Surrogate-model predictions

SiGe, ordered as zinc blende (the real alloy is random), -1 state of Ta in interstitial configuration | estimated r2SCAN | diffusion barrier: 2.01 eV
alpha-Al2O3, Y_Al-F_i complex | estimated HSE06 | binding energy, neutral complex from neutral partners: 0.72 eV
zincite (ZnO), C on O's site next to interstitial Fe | ML-predicted HSE06 (remark: shallow levels aren't counted) | transition level above valence band (+2/+1): 1.4 eV
4H-SiC, vanadium substitutional on carbon next to a tungsten substitutional on silicon | ML-predicted HSE06 hybrid DFT (remark: shallow levels aren't counted) | trap level E_t − E_v (+/2+): 0.93 eV
GaP, interstitial Au atom in the +1 charge state, zinc-blende | surrogate r2SCAN | migration energy: 0.55 eV
zinc-blende AlAs [F-43m], complex of an extra K atom between lattice sites and Se on the As sublattice at nearest-neighbour separation | surrogate HSE06 | defect-pair binding energy for Se_As(+1) + K_i(+1) + 2 e⁻ → Se_As–K_i(0): 0.04 eV
wurtzite BeO [P63mc], one Y atom in place of a host Be atom in the first coordination shell of the S_O substitutional defect | estimated HSE06 (remark: shallow levels aren't counted) | transition level below conduction band (-1/-3): 0.29 eV
m-HfO2, La_Hf-N_i pair | surrogate HSE06 (remark: shallow levels aren't counted) | location of ε(+2/+1) above the valence band edge: 1.24 eV
C [Fd-3m], Te atom at an interstitial site [+2], diamond-cubic | ML-predicted r2SCAN | migration energy: 6.14 eV
ZrSiO4 [I41/amd], Mg on Zr's site next to S on O's site | ML-HSE06 | complex binding energy, Mg_Zr(-2) + S_O(+2) → Mg_Zr–S_O(0): 2.29 eV
α-quartz SiO2, nearest-neighbor pair of a V_Si vacancy and Mg substituting for Si | ML-estimated HSE06 (remark: shallow levels aren't counted) | distance of the 0/-1 level below the conduction band: 4.86 eV
cubic Sc2O3 [Ia-3], C_O-Fe_Sc pair | ML-predicted HSE06 (remark: shallow levels aren't counted) | thermodynamic +2/+1 level above the valence band: 2.91 eV